{"formula": "Ba4ZrS6", "sg": "R-3c", "xc": "ML-r2SCAN+rVV10 shifted to the HSE06 gap", "c-axis refractive index at 589 nm": 2.55}
{"formula": "Si2OI3", "sg": "P21/m", "xc": "ML-r2SCAN+U+rVV10 shifted to the HSE06 gap", "c-axis refractive index at 589 nm": 2.20}
{"formula": "KMg4P3", "sg": "P3m1", "xc": "ML-r2SCAN shifted to the HSE06 gap", "c-axis refractive index at 589 nm": 2.82}
{"formula": "LuMoN3", "sg": "R3c", "xc": "ML-r2SCAN shifted to the HSE06 gap", "c-axis refractive index at 589 nm": 3.34}
{"formula": "C8H6N2S4", "sg": "C2221", "xc": "ML-r2SCAN+rVV10 shifted to the HSE06 gap", "c-axis refractive index at 589 nm": 2.07}
{"formula": "BaZnSe2", "sg": "Pnma", "xc": "ML-r2SCAN shifted to the HSE06 gap + spin-orbit coupling", "c-axis refractive index at 589 nm": 2.60}
{"formula": "BaSrNBr", "sg": "R3m", "xc": "ML-r2SCAN shifted to the HSE06 gap", "c-axis refractive index at 589 nm": 2.29}
{"formula": "BaGe2O4", "sg": "Pna21", "xc": "ML-r2SCAN shifted to the HSE06 gap", "c-axis refractive index at 589 nm": 1.92}
{"formula": "RbPbCl3", "sg": "Pnma", "xc": "ML-r2SCAN+rVV10 shifted to the HSE06 gap", "c-axis refractive index at 589 nm": 1.91}
{"formula": "SrFeF4", "sg": "I4/mcm", "xc": "ML-r2SCAN+U shifted to the HSE06 gap", "c-axis refractive index at 589 nm": 1.51}
{"formula": "LiMn2AsO6", "sg": "R3", "xc": "ML-r2SCAN+U shifted to the HSE06 gap", "c-axis refractive index at 589 nm": 2.72}
{"formula": "Na2FeAlSi4O12", "sg": "C2", "xc": "ML-r2SCAN+U+rVV10 shifted to the HSE06 gap", "c-axis refractive index at 589 nm": 1.71}
{"formula": "Li2SiN2", "sg": "Ibam", "xc": "ML-r2SCAN shifted to the HSE06 gap", "c-axis refractive index at 589 nm": 2.00}
{"formula": "KCeSe2", "sg": "P63/mmc", "xc": "ML-r2SCAN+rVV10 shifted to the HSE06 gap", "c-axis refractive index at 589 nm": 2.07}
{"formula": "Na2PtO3", "sg": "Fddd", "xc": "ML-r2SCAN shifted to the HSE06 gap", "c-axis refractive index at 589 nm": 2.23}
{"formula": "KCaVBr6", "sg": "P-31c", "xc": "ML-r2SCAN+U+rVV10 shifted to the HSE06 gap", "c-axis refractive index at 589 nm": 1.85}